# ML estimates for materials that may not exist (not first-principles results)

With ML-r2SCAN+rVV10, we obtain for Ca5Sb3 (space group P63/mcm) an electronic DOS g(E$_{F}$) of 0.075 per eV per atom.